Values estimated by a neural network for possibly hypothetical materials (not simulated directly).

hexagonal CaLiBr3 (space group P63/mmc, no. 194) / ML-r2SCAN+rVV10 / predicted VBM–CBM gap 4.85 eV